# Neural-network predictions (not simulated directly)

We ran ML-DFT-r2SCAN on CuAu₂Zn₃ (P4/mmm) and found that its G is 26 GPa.

We ran ML-r2SCAN+rVV10 on ScZnGa₂ (P4/mmm) and found that its G is 68 GPa.